Estimates for ideal, clean interfaces

Crystal	Method	Remark	Result
Pm-3n V3Si(100) on P-3m1 MgBr2(0001)	ML-estimated r2SCAN+rVV10	this method failed a lab check: work of separation	work of separation per unit area 0.46 J m-2
TaN(10-10) (P-6m2) on top of trigonal Ni2In3(01-11)	ML-estimated r2SCAN+rVV10	-	work of separation per unit area 1.26 J m-2
I4/mmm TiAl3(101) on F-43m GaSb(110)	ML-estimated r2SCAN+rVV10	this method failed a lab check: work of separation	work of separation per unit area 2.01 J m-2
hexagonal Ta3AlC2(0001) on top of orthorhombic PtF4(010)	ML-estimated r2SCAN+rVV10	this method failed a lab check: work of separation	work of separation per unit area 5.79 J m-2
P213 RhSi(100) on Pm-3m FeRh(100)	ML-estimated r2SCAN+rVV10	-	work of separation per unit area 3.85 J m-2
P6222 TaGe2(10-11) on R-3m RbLaO2(10-14)	ML-estimated r2SCAN+rVV10	this method failed a lab check: work of separation	work of separation per unit area 1.09 J m-2
P4/nmm AgLaOS(102) on P4/nmm LaOF(001)	ML-estimated r2SCAN+rVV10	-	work of separation per unit area 1.14 J m-2
pyrite-type CuS2(110) on top of tetragonal Ga2AsP(001) [zincblende (100)]	ML-estimated r2SCAN+rVV10	this method failed a lab check: work of separation	work of separation per unit area 0.98 J m-2
cubic Ge(100) on top of cubic SiGe(110)	ML-estimated r2SCAN+rVV10	-	work of separation per unit area 2 J m-2
C2/m NbTe2(20-1) on R-3m RbLaO2(0001)	ML-estimated r2SCAN+rVV10	this method failed a lab check: work of separation	work of separation per unit area 0.38 J m-2
orthorhombic AlGaN2(110) [wurtzite (10-10)] on top of wurtz-stannite Cu2HgSiS4(110)	ML-estimated r2SCAN+rVV10	-	work of separation per unit area 0.88 J m-2
cubic TaN(100) on top of hexagonal TiB2(10-12)	ML-estimated r2SCAN+rVV10	-	work of separation per unit area 4.47 J m-2
P-3m1 Ag2F(10-10) on Fm-3m Co2FeAl(111)	ML-estimated r2SCAN+rVV10	-	work of separation per unit area 2.29 J m-2
CuAu(101) in contact with zircon-type YVO4(100)	ML-estimated r2SCAN+rVV10	this method failed a lab check: a work of adhesion's change between two substrates	interface separation energy 0.68 J m-2
hexagonal Pt2Si3(0001) on top of orthorhombic BaCO3(100)	ML-estimated r2SCAN+rVV10	this method failed a lab check: work of separation	work of separation per unit area 0.72 J m-2
B2 ErMg(110) on top of rhombohedral La4Ti3O12(01-12)	ML-estimated r2SCAN+rVV10	this method failed a lab check: work of separation	work of separation per unit area 1.77 J m-2
P6/mmm NbAu2(10-11) on Pnma SrHfO3(001)	ML-estimated r2SCAN+rVV10	this method failed a lab check: work of separation	work of separation per unit area 1.55 J m-2
Pm-3m BaNbO3(110) on Pm-3m ScPt3(100)	ML-estimated r2SCAN+rVV10	-	work of separation per unit area 2 J m-2
monoclinic ZrTe3(001) on top of cubic LaH2(110)	ML-estimated r2SCAN+rVV10	-	work of separation per unit area 1.32 J m-2
cubic HfC(100) on top of tetragonal BaS3(001)	ML-estimated r2SCAN+rVV10	this method failed a lab check: work of separation	work of separation per unit area 1.01 J m-2
Pt(001) in contact with tugarinovite-type MoO2(100)	ML-estimated r2SCAN+rVV10	this method has passed no lab check, and failed one on pairs that react	interface separation energy 2.03 J m-2
orthorhombic perovskite SrRuO3(100) on top of cubic CaF2(110)	ML-estimated r2SCAN+rVV10	this method failed a lab check: work of separation	work of separation per unit area 1.22 J m-2
P63/mmc Hf(0001) on P3121 GeO2(10-10)	ML-estimated r2SCAN+rVV10	this method failed a lab check: work of separation	work of separation per unit area 4.52 J m-2
Ta(110) in contact with V-terminated A15-type V3Si(001)	ML-estimated r2SCAN+rVV10	this method has passed no lab check, and failed one on pairs that react	interface separation energy 4.47 J m-2